Surrogate-model predictions

{"compound": "polar orthorhombic HfO2", "space_group": "Pca21", "system": "vacancy left by a missing O atom and one Be atom in place of a host Hf atom on neighbouring sites", "method": "ML-estimated HSE06", "reaction energy gain for Be_Hf(0) + v_O(+2) → Be_Hf–v_O(+2) [eV]": 1.88}
{"compound": "α-quartz SiO2", "system": "substitutional Zn on the Si site adjacent to substitutional F on the O site", "method": "ML-estimated HSE06", "neutral complex dissociation energy [eV]": 6.48}